Approximate values from a learned model for materials that may not exist (not first-principles results).

compound, symmetry, case, theory, remark, result
Zr2Ge, P-62m, -, ML-r2SCAN meta-GGA, -, resistivity at 300 K 38 μΩ cm
"In₀.₄₃₇₅Ga₀.₅₆₂₅As₀.₉₃₇₅Sb₀.₀₆₂₅/InₓAl₁₋ₓAs (x = 0.375) interface, pseudomorphic on InP(001)", -, -, ML-HSE06 + SOC, this method failed a lab check, electron barrier from the first layer into the second 0.7 eV
a-Al₀.₈La₀.₂O₀.₉₁N₀.₃₉/1L-MoS₂ interface, -, -, ML-r2SCAN with hybrid band edges, a learned potential made the glass; this method failed a lab check, electron barrier 2.5 eV
Cr₂Ge₃O₁₂, #2, -, ML-HSE06 hybrid DFT, -, estimated band gap 2.6 eV
P6222 TaGe2(10-10) on I4/mmm Ba2PbO4(001), -, -, ML-r2SCAN+rVV10 with HSE06 band edges, this method failed a lab check, electron barrier -0.2 eV
Al2Se5, I4/m, at 300 K, ML-r2SCAN+rVV10, -, isotopically pure lattice thermal conductivity 4 W/(m K)
P63mc Ru7B3(0001) on P63/mmc WSe2(0001), -, -, ML-r2SCAN+rVV10 with HSE06 band edges, this method failed a lab check, electron barrier 0.6 eV
CdGaF₅·7H₂O, #2, -, ML-r2SCAN+rVV10, -, mean electron mass 0.6 electron masses
Hf₂Ni₃Pd₃, #2, -, ML-r2SCAN meta-GGA, -, estimated band gap 0.0 eV
BaGa₂O₄ (barium gallate), #14, (001) facet, ML-r2SCAN+rVV10, -, ionization potential 5.3 eV
GdVO₄ (gadolinium vanadate), #13, hydrogen at an interstitial site (Hᵢ), ML-DD-RSH-CAM, further charges may be stable, transition level above valence band (+1/0) 2.4 eV
"In₀.₄₃₇₅Al₀.₅₆₂₅As₀.₃₇₅Sb₀.₆₂₅/InAs₀.₆₈₇₅P₀.₀₆₂₅Sb₀.₂₅ interface, pseudomorphic on In₀.₈₁₂₅Ga₀.₁₈₇₅P(001)", -, -, ML-HSE06 + SOC, this method failed a lab check, electron barrier from the first layer into the second -0.8 eV
I4/mmm Ba4As2O(001) on P-3m1 BaMg2P2(10-11), -, -, ML-r2SCAN+rVV10 with HSE06 band edges, -, valence offset (film less substrate) 0.4 eV
Cr₂CuAs₂, #129, -, ML-r2SCAN+rVV10, -, energy of formation -0.2 eV per atom
MgP2O6, C2/c, (110) surface, ML-r2SCAN meta-GGA, -, surface energy 0.7 J/m²
FePd₄Cu₅, #123, "Cu_Fe + Fe_Cu antisite pair, charge: 0", ML-r2SCAN meta-GGA, -, energy to exchange two nearby atoms -0.1 eV
amorphous Si92Fe8 oxynitride with 28% N, -, -, ML-r2SCAN with HSE06's shift, a learned potential made the glass; this method failed a lab check, estimated Tauc gap 4.5 eV
P63/mcm Ti5Si3(10-10) on P63/mmc LiO(10-10), -, -, ML-r2SCAN+rVV10, this method failed a lab check, work of separation 6.2 J/m²
Co₃Rh₃Ir, #40, -, ML-r2SCAN meta-GGA, -, energy of formation 0.0 eV per atom
Ca₂Rh₃S₆, #12, -, ML-r2SCAN meta-GGA, -, bulk modulus 78 GPa
SrTa2N2, R-3m, (0001) surface, ML-r2SCAN meta-GGA, -, surface energy 1.1 J/m²
(0001)-oriented LaZrCu₂ surface, #194, -, ML-RPBE, -, adsorption energy of N by RPBE -1.9 eV
C₁₄H₁₈N₆, #2, -, ML-r2SCAN meta-GGA, -, static permittivity 3.8
Ga₂AlN₃, #156, substitutional silicon impurity at the gallium site (Si_{Ga}), ML-r2SCAN+rVV10 with HSE06 band edges, further charges may be stable, transition level above valence band (+1/0) 3.6 eV